Estimates only: a machine-learned model predicted what each named method would give, and no value below is a calculation or measurement. Some random noise has been added.

Our surrogate HSE06 estimate of the interstitial-to-cluster binding energy for Pd at an interstitial site held at the In4V complex in Si (Fd-3m) (remark: all defects neutral) is about 1.51 eV.
Result for a defect pair in cuprite Cu2O with substitutional Cl on the O site next to the Al_i defect, surrogate HSE06 level, binding energy (neutral pair relative to its separate neutral parts, positive if bound): 1.6 eV.
The surrogate r2SCAN+rVV10 result for the work of adhesion (energy per area to part the interface into relaxed surfaces, leaving the impurity where the energy is lower) of an interface holding 8.8e14 atoms/cm² of S between TiAl(101) and Ta2C(01-12) (anti-CdI2 structure) (remark: this method has passed no lab check, and failed one on pairs that react) is 2.4 J/m².
For a single Zn4V defect in Ge after capturing the S_i defect (remark: all defects neutral), we find the surrogate HSE06 interstitial-to-cluster binding energy to be 5.21 eV.
For the pair stabilization energy (energy saved by combining two neutral defects into a neutral complex) for Sb on the N sublattice directly beside one Ti atom in an interstitial position in wurtzite GaN, the surrogate HSE06 value is 0.8 eV.
According to surrogate r2SCAN, the relaxed adhesion energy (work per area to split the interface, minimized over which surface keeps the impurity) for Ru(0001) in contact with rock salt-type SrO(110) across an interface containing O at a dose of 1.2e15 cm^-2 (remark: not checked against measurements) equals 1.1 J/m2.
Note that the surrogate HSE06 interstitial trapping energy for the Sb3V complex in Si (Fd-3m) after capturing interstitial Cu (remark: all defects neutral) is 2.9 eV.
For reference, the surrogate HSE06 defect-pair binding energy (all species neutral, positive for attraction) for SiC (F-43m) with the Na_Si substitutional defect sitting right next to one H atom in place of a host C atom is about 2.8 eV.
Next is substitutional Zn on the Ge site as a nearest neighbour of Mn at an interstitial site in GeO2 (P3121), where surrogate HSE06 puts the defect binding energy (pair and separate parts all uncharged, positive means bound) at 6.5 eV.
Within surrogate HSE06, the pair binding strength (energy by which the neutral pair lies below its separate neutral constituents) for the W interstitial with substitutional Y on the Ti site as its nearest neighbour in tetragonal SrTiO3 comes to 3.4 eV.
Based on surrogate HSE06, the binding energy (separated minus paired, all defects neutral) for wurtzite BeO with a single N atom replacing O sitting right next to Pd on the Be sublattice is estimated at about 7.0 eV.
